Values estimated by a neural network for known or invented materials.

With ML-r²SCAN+rVV10 with HSE06 band edges, we obtain for fcc Pt(100) on a tetragonal HgCdTe2(001) [zincblende (100)] substrate (remark: this method failed a lab check) a Schottky barrier to the conduction band of -0.2 eV. With ML-r²SCAN, we obtain for the (11-1) face of Rb3In2As3O12 [No. 15] (from the bulk band edges) an ionisation energy of 6.4 eV. Calculations on amorphous 56.4ZnO-33.1WO3-10.5In2O3 (mol%) with ML-r²SCAN+rVV10 (remark: a learned potential made the glass) yield a Young's modulus of 67 GPa. With ML-r²SCAN, we obtain for MoV2C3 [No. 12] a ρ(300 K) of 50 μΩ cm. With ML-r²SCAN, we obtain for Ba5Rh3N3 [P-62m] a ρ(300 K) of 31 μΩ cm. Calculations on the InxGa1−xAs (x = 0.3125)/In0.4375Al0.5625As0.5P0.5 heterojunction, strained to InP (110) with ML-HSE06+SOC (remark: this method failed a lab check) yield a CBO (In0.4375Al0.5625As0.5P0.5 relative to In0.3125Ga0.6875As) of 0.7 eV. With ML-HSE06+SOC, we obtain for the Al0.625Ga0.375As0.4375P0.5625/MgS heterojunction, strained to GaAs (001) (remark: this method failed a lab check) a VBO (Al0.625Ga0.375As0.4375P0.5625 relative to MgS) of 2.2 eV. Calculations on Ti2Ga2O7 [No. 12] with ML-evGW0 yield a predicted bandgap of 5.6 eV. Calculations on RbPrCdSn4Se9S2 [C2/c] with ML-r²SCAN+rVV10 yield a heat of formation of -0.8 eV per atom. Calculations on a film of La(001) on Sr2TiO4(001) (K2NiF4 structure) with ML-r²SCAN+rVV10 (remark: this method failed a lab check) yield an ideal work of separation of 1.4 J m⁻². With ML-r²SCAN, we obtain for Al4MoPtSr2 [No. 38] an unscreened plasma frequency of 3.2 eV. With ML-r²SCAN+rVV10, we obtain for Nb5B6 [No. 65] a bulk modulus K of 286 GPa. With ML-r²SCAN+rVV10, we obtain for Ba3GeSe3S4 [Cmm2] a G of 17 GPa. Calculations on substitutional Ir on the Rh site (Ir_Rh) in RhSr2O5 [No. 33] with ML-r²SCAN with HSE06 band edges (remark: further charges may be stable) yield a (+1/0) level relative to the valence band maximum of 1.2 eV. Calculations on Cu2SiS3 [Imm2] with ML-r²SCAN yield a predicted bandgap of 0.4 eV. With ML-r²SCAN, we obtain for Ir7Ca4Ge6 [No. 229] a heat of formation of -0.7 eV per atom. Calculations on Sc2SiGePt2 [Pnma] with ML-r²SCAN yield a bulk modulus K of 149 GPa. With ML-r²SCAN+U, we obtain for CoK2Cl4 [No. 62] an effective mass of electrons of 27 m_e. Calculations on Sn5Ag5Ca20Se4N6 [No. 38] with ML-r²SCAN yield a ρ(300 K) of 66 μΩ cm. With ML-r²SCAN+rVV10, we obtain for AuPt2Zr3Na2 [No. 189] a heat of formation of -0.6 eV per atom. Calculations on amorphous 51ZrO2-30SiO2-16HfO2-3TiO2 (mol%) with ML-r²SCAN+rVV10 (remark: a learned potential made the glass) yield a Young's modulus of 111 GPa. With ML-r²SCAN+rVV10 with HSE06 band edges, we obtain for trigonal TiSe2(0001) on an α-GaGeTe(0001) substrate (remark: this method failed a lab check) a Schottky barrier to the conduction band of 1.1 eV. With ML-r²SCAN, we obtain for the hafnium–tungsten anti-site defect pair in W3HfC4 [No. 221] (charge: 0) a site-exchange energy for two neighboring atoms of -0.5 eV. Calculations on TiTaCAs [No. 186] with ML-r²SCAN yield a G of 140 GPa.